Provenance: each value below was estimated by a machine-learned model emulating the named method, and none was calculated or measured. Some random noise has been added.

Surrogate r2SCAN meta-GGA puts the dopant segregation energy for substitutional zinc on the Ge site at an interface site in the EuSi2 (ThSi2 type)/Ge (110) stack (remark: an idealized interface) at -0.9 eV.
We report the surrogate r2SCAN meta-GGA interfacial segregation energy (energy at the preferred interface site, taking the semiconductor interior as zero) for an interstitial hafnium atom placed at the Ni-on-SiGe (110) interface (remark: an idealized interface) as about -3.1 eV.
Note on the In (101)/VSi-terminated V3Si (001) (A15 structure) interface after the addition of 3.7 atoms/nm² of carbon (remark: this method has passed no lab check, and failed one on pairs that react): relaxed film-substrate work of separation with surrogate r2SCAN+rVV10 is about 1.9 J/m².
Checked the surrogate HSE06 hybrid DFT incremental binding energy (separate cluster and interstitial minus the combined complex, all neutral) for the hafnium interstitial bound to the vacancy-dopant cluster N3V in Si (silicon) and got about 2.81 eV.
The surrogate r2SCAN meta-GGA segregation energy (dopant energy at the best interface site minus that inside the semiconductor) for an interstitial sulfur atom at the junction of Eu and Si (100) (remark: an idealized interface) is -5.5 eV.
For reference, the surrogate HSE06 hybrid DFT attachment energy (one extra neutral interstitial joining a neutral cluster, positive if bound) for the complex formed when chromium at an interstitial site joins a monovacancy with one N substituted in its first shell in diamond-cubic Ge is 4.5 eV.
For the bulk-to-interface segregation energy for one bismuth atom in place of a host Si atom at the interface of SiGe (100) with an overlayer of Mo2C (ζ-Fe2N type) (remark: an idealized interface), the surrogate r2SCAN meta-GGA value is -0.9 eV.
The surrogate HSE06 hybrid DFT functional places the binding energy Eb (neutral pair from neutral constituents, energy released on pairing) for the oxygen-sulfur pair (O_{Si}–S_{i}) in zinc-blende Si0.5Ge0.5 (ordered mixed crystal) at 2.02 eV.
For Mo (110) deposited over phosphorus at a coverage of 0.62 ML on TaN-terminated Ta2N (11-21) (ε-Fe2N structure) (remark: this method has passed no lab check, and failed one on pairs that react), the relaxed work of separation (impurity left on the energetically preferred surface) at the surrogate r2SCAN+rVV10 level of theory is about 3.16 J/m².
For a Sr substitutional on Ga complexed with a Sb substitutional on N in GaN, we find the surrogate HSE06 hybrid DFT binding energy (positive if they attract) (between neutral defects) to be 0.18 eV.
Using surrogate HSE06 hybrid DFT, we find that the complex binding energy (positive if bound) for neutral pair from neutral constituents for the (Nb_{i} + N_{As}) complex in cubic BAs (F-43m) is 2.7 eV.
For silicon on the S sublattice as a nearest neighbour of iron substituting for Mo in monolayer MoS2, we find the surrogate HSE06 hybrid DFT pair dissociation energy (energy needed to split the neutral pair into isolated neutral defects) to be 2.38 eV.
If you need the binding energy Eb (neutral pair from neutral constituents, energy released on pairing) for a Li interstitial adjacent to a Nb-on-Ge substitution in zinc-blende SiGe (ordered alloy), surrogate HSE06 hybrid DFT gives about 0.86 eV.
With exchange and correlation described by surrogate r2SCAN+rVV10, the separation energy per unit area (after relaxation, impurity kept on the side that minimizes the energy) for Al (111)/MgB-terminated MgB2 (10-14) (aluminium diboride structure) with nitrogen impurities at 9.7e14 cm⁻² between film and substrate (remark: this method has passed no lab check, and failed one on pairs that react) is 2.5 J/m².
What does surrogate r2SCAN meta-GGA give for the dopant segregation energy (positive if the dopant prefers the semiconductor interior to every interface site) of a substitutional zinc atom sitting between the a-Ta0.6Si0.4O2.3 film and the Si (100) surface (remark: an idealized interface; a learned potential made the glass)? about -0.12 eV.
The surrogate r2SCAN meta-GGA result for the relaxed work of separation of the interface between Li (110) and TaN-terminated Ta2N (-12-11) (ε-Fe2N structure) containing silicon at a coverage of 0.83 ML (remark: not checked against measurements) is 2.3 J/m².
